Calculated results with some random noise added

approximate DFT-r2SCAN predicts that S migration by the interstitial mechanism in YF3 in Pnma (orthorhombic, charge +2) has a [0 1 0] migration barrier of 0.8 eV.
approximate DFT-HSE06 gives a vacancy–hydrogen defect pair (Vac_N–Hᵢ) in zinc-blende boron nitride (remark: the atom fills the vacancy; v_N–H_i can rearrange into a lower defect) a (2+/+) level relative to the valence band maximum of 3.05 eV.
approximate DFT-HSE06 gives a lanthanum–scandium defect pair (La_Zr–Sc_Hf) in HZO in Pc (ordered arrangement of the alloy atoms) (remark: the host may rearrange around La_Zr–Sc_Hf(+1)) a (+/0) level relative to the valence band maximum of 0.48 eV.
approximate DFT-HSE06 predicts that a boron–vacancy defect pair (B_Si–Vac_Si) in zinc-blende SiGe (ordered arrangement of the alloy atoms) (remark: B_Si–v_Si can rearrange into a lower defect; B_Si(-1) can rearrange into a lower defect) has a binding energy (neutral defects, energy released on pairing) of 1.02 eV.
approximate DFT-r2SCAN predicts that Ti migration by the interstitial mechanism in YOF in R-3m (rhombohedral, charge +2, unpaired electrons: 2) (remark: 1 of the search's elastic bands or relaxations gave no result, which could hide a lower path; r2SCAN's barrier changed by +0.44 eV from the smaller supercell to the larger, so it may not be converged in the cell's size; In r2SCAN the search met a form with two or more host atoms on other elements' sites, 3.8 eV under the path's top) has an energy barrier for migration within the (0 0 1) plane of 4.23 eV.
approximate DFT-HSE06 gives the carbon–vacancy pair moving on the germanium sublattice in diamond-cubic germanium (q = 0) (remark: The final single points moved r2SCAN's barrier by -0.16 eV, so it depends on the k-points, or on which electronic state a run finds; At the lowest form or the saddle a carrier is only weakly bound, and spreads over much of the supercell) a 3D migration barrier of 1.88 eV.
approximate DFT-HSE06 gives a fluorine–nitrogen defect pair (F_O–N_O) in sapphire (alumina) (remark: F_O–N_O(+4) may not be converged; the host may rearrange around F_O–N_O(+4)) a (4+/3+) level's depth below the conduction band minimum of 8.05 eV.
approximate DFT-HSE06 gives an aluminum–vacancy defect pair (Al_Sc–Vac_Sc) in bixbyite scandium oxide (remark: the host may rearrange around Al_Sc–v_Sc(+2); the host may rearrange around Al_Sc–v_Sc(+1)) a (2+/+) level relative to the valence band maximum of 0.66 eV.
approximate DFT-r2SCAN predicts that the indium–vacancy pair moving on the titanium sublattice in rutile titanium dioxide (q = -5) (remark: The guest and the vacancy have formal charges of one sign, so they may repel, and be kept together only by the definition) has a 3D migration barrier of 1.68 eV.
approximate DFT-HSE06 gives a barium–copper defect pair (Ba_Hf–Cuᵢ) in monoclinic hafnium oxide in P2₁/c (remark: Ba_Hf–Cu_i(+3) may not be converged; the host may rearrange around Ba_Hf–Cu_i(+3)) a (3+/2+) level relative to the valence band maximum of 0.34 eV.
approximate DFT-HSE06 gives F on O's site next to Mg on Zr's site in monoclinic ZrO2 in P21/c (remark: the host may rearrange around F_O–Mg_Zr(+1); the host may rearrange around Mg_Zr(+2)) a binding energy (Fermi level at the host's own trapped hole's level, energy released on pairing) of -0.2 eV.
approximate DFT-HSE06 gives a phosphorus–phosphorus defect pair (P_Te–P_Te) in zinc telluride in F-43m a binding energy ((P_Te–P_Te)• from P_Te′ + P_Te′ + 3 h⁺, energy released on pairing) of 0.23 eV.
approximate DFT-HSE06 gives a scandium–vacancy defect pair (Sc_Ce–Vac_O) in fluorite ceria a (2+/+) level relative to the valence band maximum of 0.74 eV.
approximate DFT-HSE06 predicts that a fluorine–magnesium defect pair (F_C–Mg_Si) in 4H-silicon carbide in P6₃mc (remark: at or just beyond a band edge in HSE06) has a (2+/+) level relative to the valence band maximum of -0.61 eV.
approximate DFT-HSE06 gives an aluminum–nitrogen defect pair (Al_Zn–N_Se) in zinc-blende ZnSe a binding energy (EF = Ev + Eg/2, energy released on pairing) of 0.95 eV.
approximate DFT-HSE06 predicts that an arsenic–carbon defect pair (As_Si–C_O) in α-quartz silica in P3₂21 (remark: As_Si–C_O can rearrange into a lower defect; the host may rearrange around As_Si–C_O(+2)) has a binding energy ((As_Si–C_O)•• from As_Si• + C_O•, energy released on pairing) of 1.23 eV.